A fitted model's guesses (not simulated directly)

amorphous SiO₂/HfO₂ stack with a layer of tellurium oxide / ML-r²SCAN (remark: a learned potential made the glass; this method failed a lab check; the HfO2 is largely crystalline) / Vth shift -0.913 V
CaNaP (No. 55), calcium antisite on the sodium site / ML-HSE (remark: further charges may be stable) / (+1/0) defect level above the top of the valence band 1.95 eV
CrZrSe₄ (No. 12) / ML-r²SCAN+rVV10 / formation energy per atom -1.08 eV per atom
BaSc₂Bi₂O (No. 123) / ML-r²SCAN / estimated Eg 0.00 eV
Ti₂TaCuN (No. 123) / ML-r²SCAN / free-carrier plasma frequency 3.37 eV
Li2Fe2Co3Ir (P21/c) / ML-r²SCAN / free-carrier plasma frequency 4.22 eV
amorphous Al47Ta43Si10 oxide / an ML model of a learned potential / specific mass 4.98 g cm⁻³
ZnIn₂As₂Te (No. 156), (11-22) facet / ML-r²SCAN+rVV10 / surface energy γ 0.71 J m⁻²
interface between V₅Si₃ and H-terminated diamond(110) / ML-r²SCAN with HSE06 band edges (remark: this method failed a lab check) / electron barrier height 4.91 eV
a-Si₀.₆₆Zr₀.₁₉La₀.₁₅O₀.₄₇₆N₀.₉₆₆ / ML-r²SCAN+rVV10 (remark: a learned potential made the glass) / gravimetric density 4.15 g cm⁻³
BaErCuS3 (Pmn21), Ba migration by the vacancy mechanism, charge: 3, path: the easiest / ML-r²SCAN+rVV10 on a learned potential's paths / migration energy barrier 1.43 eV
Sr₂AlTaO₆ (No. 225) / ML-r²SCAN / conduction-band effective mass 1.03 m_0
amorphous 82SiO₂·18MgO / ML-HSE (remark: a learned potential made the glass) / estimated band gap including tail states 5.70 eV
Ho2Ni2Sn (P3m1), (0001) surface / ML-r²SCAN / E_ads(F) from r2SCAN -3.10 eV
MgCd2Te2Se (Cmc21), (100) surface / ML-r²SCAN+rVV10 / surface energy γ 0.35 J m⁻²
La₂Rh₃Zn₉ (No. 63) / ML-r²SCAN / bulk modulus B0 105 GPa
hexagonal Si₃N₄(10-10) covered by RhTe(10-11) / ML-r²SCAN+rVV10 with HSE06 band edges (remark: this method failed a lab check) / electron barrier height 4.16 eV
Lu₂Zn₂O₅ (No. 15), zinc diffusion via vacancies, ion charge: 3, path: the easiest / ML-r²SCAN on a learned potential's paths / migration energy barrier 1.10 eV
RuTi on amorphous Al2O3 with 4.5 O/nm² between them / ML-r²SCAN (remark: a learned potential made the glass; this method failed a lab check) / effective work function 4.27 eV
P63mc CdSe(10-10) on Pnma SnS(100) / ML-r²SCAN+rVV10 with HSE06 band edges / valence band lineup (CdSe measured from SnS) -0.90 eV
Ca(111) deposited on TaN-ended TaN(0001) (ε-TaN structure) / ML-r²SCAN+rVV10 (remark: this method failed a lab check) / work of separation (WoS) 3.02 J m⁻²
interface between Hf₅Si₃ and O-terminated diamond(111) / ML-r²SCAN / interfacial energy -5.62 J m⁻²
La₃Cl₅ (No. 63) / ML-r²SCAN / bulk modulus B0 33.8 GPa
interface between Hf₃Rh₅ and ZnO(10-10) / ML-r²SCAN / interfacial energy -0.56 J m⁻²